Neural-network predictions for real and hypothetical materials (not calculations)

an ML model of a learned potential run on melt-quenched amorphous Si11As51Se38 (at.%) finished: density = 3.96 g/cm³
an ML model of a learned potential run on amorphous As90Y10 oxynitride with 18% N finished: density = 4.07 g/cm³
an ML model of a learned potential run on amorphous As62Mg32Y6 oxide finished: density = 3.66 g/cm³
an ML model of a learned potential run on melt-quenched amorphous Ga46Se54 (at.%) finished: density = 4.51 g/cm³
an ML model of a learned potential run on melt-quenched amorphous Ta0.61La0.25Zr0.14O1.53N0.43 finished: density = 6.09 g/cm³
an ML model of a learned potential run on melt-quenched amorphous Si0.71Al0.29O0.97N0.59 finished: density = 2.72 g/cm³
an ML model of a learned potential run on melt-quenched amorphous Ga2O3–Sc2O3 (82 mol% Ga2O3, 18 mol% Sc2O3) finished: density = 4.22 g/cm³
an ML model of a learned potential run on amorphous Si51Y25Ti18Mg6 oxide finished: density = 3.34 g/cm³
an ML model of a learned potential run on melt-quenched amorphous Ga26Te74 (at.%) finished: density = 5.36 g/cm³
an ML model of a learned potential run on amorphous Si73Ta22Y5 oxynitride with 40% N finished: density = 4.12 g/cm³
an ML model of a learned potential run on melt-quenched amorphous Si0.81Sc0.19O1.41N0.33 finished: density = 2.63 g/cm³
an ML model of a learned potential run on melt-quenched amorphous Ge11Sb32Te42S15 (at.%) finished: density = 5.40 g/cm³
an ML model of a learned potential run on melt-quenched amorphous (Sc2O3)0.399(SrO)0.49(GeO2)0.112 finished: density = 4.03 g/cm³
an ML model of a learned potential run on melt-quenched amorphous Ga5Ge17As58Se20 (at.%) finished: density = 4.65 g/cm³
an ML model of a learned potential run on melt-quenched amorphous SiO2–MgO–Al2O3–Sc2O3 (84.8 mol% SiO2, 10.5 mol% MgO, 2.6 mol% Al2O3, 2.1 mol% Sc2O3) finished: density = 2.30 g/cm³
an ML model of a learned potential run on melt-quenched amorphous (SiO2)0.788(Ta2O5)0.158(La2O3)0.055 finished: density = 3.86 g/cm³
an ML model of a learned potential run on melt-quenched amorphous Ge12Se88 (at.%) finished: density = 4.01 g/cm³
an ML model of a learned potential run on amorphous Si79Al21 oxynitride with 40% N finished: density = 2.70 g/cm³
an ML model of a learned potential run on amorphous Se85Sc11Mg4 oxide finished: density = 3.66 g/cm³
an ML model of a learned potential run on melt-quenched amorphous Ga8Ge11Te57Se24 (at.%) finished: density = 5.14 g/cm³
an ML model of a learned potential run on melt-quenched amorphous Ge19Si8Te73 (at.%) finished: density = 5.08 g/cm³
an ML model of a learned potential run on amorphous Si49Al45Y6 oxynitride with 26% N finished: density = 2.92 g/cm³
an ML model of a learned potential run on melt-quenched amorphous Si0.8Ta0.2O1.35N0.5 finished: density = 3.61 g/cm³
an ML model of a learned potential run on melt-quenched amorphous (SiO2)0.72(TiO2)0.204(Y2O3)0.075 finished: density = 2.81 g/cm³
an ML model of a learned potential run on amorphous La53Si39Ta8 oxide finished: density = 5.16 g/cm³
an ML model of a learned potential run on amorphous Al46Sb27Y27 oxide finished: density = 4.19 g/cm³
an ML model of a learned potential run on melt-quenched amorphous Si0.95Sc0.05O1.49N0.33 finished: density = 2.45 g/cm³
an ML model of a learned potential run on melt-quenched amorphous (Al2O3)0.283(Ta2O5)0.275(SiO2)0.333(Sc2O3)0.108 finished: density = 4.61 g/cm³
an ML model of a learned potential run on melt-quenched amorphous (SiO2)0.825(Sc2O3)0.13(TiO2)0.045 finished: density = 2.45 g/cm³
an ML model of a learned potential run on amorphous Si63La26Ti11 oxide finished: density = 3.48 g/cm³
an ML model of a learned potential run on melt-quenched amorphous Si0.85Sc0.15O1.35N0.38 finished: density = 2.61 g/cm³
an ML model of a learned potential run on melt-quenched amorphous (SiO2)0.525(MgO)0.383(Y2O3)0.093 finished: density = 3.11 g/cm³